According to ML-DFT-r2SCAN, Be<sub>2</sub>B<sub>6</sub>O<sub>11</sub> in P1, #1 has an isotropic average of the lattice thermal conductivity tensor at room temperature without isotopic disorder (phonon Boltzmann equation, r2SCAN meta-GGA) of 71 W/(m·K).
At the ML-r2SCAN+rVV10 level, the (10-10) surface of Sm3CuAsS7 in P63 (remark: 4f levels left out) shows an E<sub>vac</sub> − E<sub>VBM</sub> of 5.45 eV.
At the ML-DFT-r2SCAN level, the (103) surface of Tm<sub>9</sub>Sc<sub>3</sub>AlCd<sub>3</sub>N<sub>4</sub> in P4/mmm, #123 shows a γ<sub>surf</sub> of 1.49 J/m^2.
At the ML-DFT-r2SCAN level, Y<sub>3</sub>Mg<sub>12</sub>Al<sub>7</sub>Ag<sub>8</sub> in I4/mmm, #139 shows a shear modulus of 38.3 GPa.
At the ML-RPBE level, the (110) surface of Sm<sub>3</sub>Ni<sub>6</sub>Sn<sub>2</sub> in Im-3m, #229 shows a RPBE adsorption energy of H of -0.96 eV.
According to ML-r2SCAN+rVV10, Pm-3m LuMg(100)/P4<sub>2</sub>/mnm MnO<sub>2</sub>(100) (remark: this method failed a lab check) has a work of interfacial separation of 6.00 J/m^2.
According to ML-DFT-r2SCAN, Ca<sub>5</sub>Rh<sub>19</sub>P<sub>12</sub> in P-62m, #189 has a ħω_p of 2.02 eV.
According to ML-r2SCAN with hybrid band edges, amorphous Ga0.9La0.1O1.5 on Ga2AsP (remark: a learned potential made the glass; this method failed a lab check) has a conduction band offset E<sub>c</sub>(Ga<sub>0.9</sub>La<sub>0.1</sub>O<sub>1.5</sub>) − E<sub>c</sub>(Ga<sub>2</sub>AsP) of -0.18 eV.
At the ML-RPBE level, the (110) surface of Zr5Se4 in I4/m shows a RPBE adsorption energy of H of -0.36 eV.
According to an ML model of a dielectric-dependent hybrid with spin–orbit coupling, β-(In<sub>0.125</sub>Ga<sub>0.875</sub>)<sub>2</sub>O<sub>3</sub>/β-AlIn<sub>0.25</sub>Ga<sub>0.75</sub>O<sub>3</sub> on β-AlGaO<sub>3</sub>(010) (remark: this method failed a lab check) has a conduction band offset E<sub>c</sub>(β-AlIn<sub>0.25</sub>Ga<sub>0.75</sub>O<sub>3</sub>) − E<sub>c</sub>(β-In<sub>0.25</sub>Ga<sub>1.75</sub>O<sub>3</sub>) of 0.91 eV.
At the ML-DFT-r2SCAN level, the (01-12) surface of Gd<sub>2</sub>(CN<sub>2</sub>)<sub>3</sub> in R-3c, #167 shows an E<sub>vac</sub> − E<sub>VBM</sub> of 6.10 eV.
According to ML-DFT-r2SCAN, AlO_x-inserted amorphous SiO<sub>2</sub>/HfO<sub>2</sub> at a cation dose of 3.6×10¹⁴ cm⁻² (remark: a learned potential made the glass; this method failed a lab check; the HfO2 is largely crystalline) has a V<sub>th</sub> shift of 0.200 V.